Calculated results with some random noise added

formula, symmetry, case, functional, remark, result
Si (elemental silicon), -, complex formed by a fluorine interstitial defect and substitutional bismuth, approximate HSE, -, pair binding energy (positive = bound) for neutral defects 1.33 eV
cubic yttrium sesquioxide, "Ia3̄, cubic", complex formed by a native oxygen interstitial and hafnium replacing yttrium, approximate HSE, -, pair binding energy (positive = bound) for neutral defects 3.24 eV
Si2N2O, Cmc21, F on O's site next to a vacancy of N, approximate HSE, F_O–v_N(0) can rearrange into a lower defect; F_O–v_N can rearrange into a lower defect, (+2/0) CTL above the VBM 1.94 eV
ordered zinc-blende SiGe, "F4̄3m, cubic", "interstitial sodium (Naᵢ) diffusion, singly positive", approximate r²SCAN, -, 3D migration barrier 0.81 eV
zinc-blende boron nitride, "F4̄3m, cubic", "interstitial zirconium (Zrᵢ) diffusion, doubly positive", approximate r²SCAN, -, 3D migration barrier 3.55 eV
GaAs (gallium monoarsenide), -, complex formed by a missing gallium atom and zinc replacing gallium, approximate HSE, the host may rearrange around Zn_Ga–v_Ga(-1); Zn_Ga–v_Ga can rearrange into a lower defect, (-1/-2) CTL above the VBM 0.75 eV
4H-carborundum, -, complex formed by vanadium replacing silicon and beryllium replacing silicon, approximate HSE, at or just beyond a band edge in HSE06, (-2/-3) CTL above the VBM 2.7 eV
ZnO (zinc monoxide), -, complex formed by lithium replacing zinc and fluorine replacing oxygen, approximate HSE, a level of Li_Zn(0) may be missing; Li_Zn probably holds its hole too weakly here, pair binding energy (positive = bound) for neutral defects 4 eV
InP, F-43m, "Ru migration by the interstitial mechanism, zinc-blende, charge +1, unpaired electrons: 3", approximate r²SCAN, "The search reached its limit of time before it had tried every likely hop, so a lower path is likelier than usual", 3D migration barrier 0.47 eV
CuAu-I ordered InGaAs₂, -, "complex formed by a missing arsenic atom and silicon replacing gallium, ordered alloy phase", approximate HSE, -, pair binding energy (positive = bound) for Si_{Ga}[+1] + V_{As}[+1] + 2 e⁻ → (Si_{Ga}-V_{As})[0] 0.13 eV
wurtzite GaN, P63mc, As on N's site next to In on Ga's site, approximate HSE, -, pair binding energy (positive = bound) for As_{N}[+1] + In_{Ga}[0] → (As_{N}-In_{Ga})[+1] -0.16 eV
HfZrO₄ (hafnium zirconate), "Pc, monoclinic", "complex formed by silicon replacing hafnium and lanthanum replacing hafnium, ordered alloy phase", approximate HSE, the host may rearrange around La_Hf–Si_Hf(+2); the host may rearrange around La_Hf(+1), pair binding energy (positive = bound) for La_{Hf}[+1] + Si_{Hf}[+1] → (La_{Hf}-Si_{Hf})[+2] 0.11 eV
α-quartz SiO2, P3221, Mg on Si's site next to interstitial H, approximate HSE, -, pair binding energy (positive = bound) for Mg_{Si}[-2] + Hᵢ[+1] → (Mg_{Si}-Hᵢ)[-1] 3.66 eV
α-aluminum(III) oxide, -, complex formed by a missing aluminum atom and chlorine replacing oxygen, approximate HSE, Cl_O–v_Al(+2) can rearrange into a lower defect; Cl_O–v_Al can rearrange into a lower defect; the host may rearrange around v_Al(+1); v_Al can rearrange into a lower defect, pair binding energy (positive = bound) for Cl_{O}[+1] + V_{Al}[+1] → (Cl_{O}-V_{Al})[+2] 2.95 eV
zinc-blende boron monoarsenide, "F4̄3m, cubic", "V_{B}-mediated Al_{B} diffusion, triply negative", approximate r²SCAN, The r2SCAN search in 216 sites also met a path whose top is at only about 3.4 eV, 3D migration barrier 3.55 eV
monoclinic HfO2, P21/c, Mg on Hf's site next to Nb on Hf's site, approximate HSE, -, pair binding energy (positive = bound) for Mg_{Hf}[-2] + Nb_{Hf}[0] → (Mg_{Hf}-Nb_{Hf})[-2] 0.46 eV